# Approximate values from a learned model for real and hypothetical materials (not calculations)

formula & symmetry & method & elastic stiffness C11 [GPa] \\
\hline
La$_2$YPt$_3$Ge$_4$ & I$\bar{4}$m2, no. 119 & ML-r2SCAN meta-GGA & 164 \\
Mg$_4$Al$_3$Ga$_6$Ni$_5$ & C2/m, no. 12 & ML-r2SCAN meta-GGA & 163 \\
La$_4$Rh$_3$ & R$\bar{3}$m, no. 166 & ML-r2SCAN+rVV10 & 93 \\
Yb2SnGe2 & P4/mbm & ML-r2SCAN meta-GGA & 94 \\
ScMg$_{16}$Ga$_{12}$ & Cmmm, no. 65 & ML-r2SCAN meta-GGA & 90 \\
K10Si4O13 & P-1 & ML-r2SCAN meta-GGA & 76 \\
Zn$_9$SiGe$_2$Ir$_{12}$ & I4/mmm, no. 139 & ML-r2SCAN meta-GGA & 385 \\
ordered Ti$_3$In$_{0.5}$Ga$_{0.5}$ & I4/mmm, no. 139 & ML-r2SCAN meta-GGA & 147 \\
ScY$_3$O$_6$ & C2, no. 5 & ML-r2SCAN meta-GGA & 244 \\
VSb$_2$S$_2$ & P2$_1$/m, no. 11 & ML-r2SCAN+rVV10 & 75 \\
P$_2$Te & P$\bar{3}$m1, no. 164 & ML-r2SCAN+rVV10 & 128 \\
KCa$_{12}$Si$_4$O$_{18}$(SO$_4$)$_2$F & R$\bar{3}$m, no. 166 & ML-r2SCAN meta-GGA & 159 \\
Al3CuIrRhHf3 & P-6, hexagonal & ML-r2SCAN meta-GGA & 268 \\
GaCr2O4 & C2/m & ML-r2SCAN+U & 279 \\
TbNiBC & P4/nmm & ML-r2SCAN meta-GGA & 284 \\
Ti$_3$Nb$_2$Mo & C2/m, no. 12 & ML-r2SCAN meta-GGA & 208 \\
Sr9Si12W3Au14 & P3m1 & ML-r2SCAN meta-GGA & 138 \\
Sc$_2$Ga$_3$Se$_5$O$_{20}$F$_5$ & P$\bar{3}$m1, no. 164 & ML-r2SCAN meta-GGA & 130 \\
Ca3HgO4 & R-3 & ML-r2SCAN meta-GGA & 169 \\
ordered Sn$_{0.5}$Ge$_{0.5}$Bi$_2$Te$_4$ & R$\bar{3}$, no. 148 & ML-r2SCAN+rVV10 & 63 \\
CaV$_4$AuO$_{10}$ & P$\bar{1}$, no. 2 & ML-r2SCAN+U & 162 \\
Mo$_5$Ca$_3$ & Cmmm, no. 65 & ML-r2SCAN meta-GGA & 137 \\
Sr$_5$Mo$_2$Al & I4/mcm, no. 140 & ML-r2SCAN meta-GGA & 51 \\
ordered BaMo$_{0.6}$W$_{0.4}$O$_4$ & Cmcm, no. 63 & ML-r2SCAN meta-GGA & 133 \\
MgRh$_6$Ge & P4/mmm, no. 123 & ML-r2SCAN meta-GGA & 295 \\
Y$_2$RhNi$_3$Ge$_4$ & P$\bar{4}$m2, no. 115 & ML-r2SCAN meta-GGA & 222 \\
pyrochlore Bi$_2$Ru$_2$O$_7$ & - & ML-r2SCAN meta-GGA & 308 \\
ordered Mg$_{0.5}$Zn$_{2.5}$Rh & P$\bar{6}$m2, no. 187 & ML-r2SCAN meta-GGA & 200 \\
Ca$_3$MgZrCo$_3$Ge$_4$ & P4$_2$/mcm, no. 132 & ML-r2SCAN meta-GGA & 136 \\
CoNi & Cm, no. 8 & ML-r2SCAN meta-GGA & 388 \\
ScNiSbN & P4/nmm, no. 129 & ML-r2SCAN meta-GGA & 192 \\
NiAgP$_2$ & P$\bar{3}$m1, no. 164 & ML-r2SCAN meta-GGA & 178 \\